Surrogate-model predictions

Within surrogate HSE06, substitutional Ca on the Ga site paired with an extra K atom between lattice sites at nearest-neighbour distance in alpha-GaN is found to have a pair binding energy (Ca_Ga(0) + K_i(+1) → Ca_Ga–K_i(+1)) of 0.36 eV.
Within ML-predicted HSE06, F on C's site next to interstitial Mn in 4H-SiC is found to have a pair binding energy for a Fermi level at mid-gap of 1.26 eV.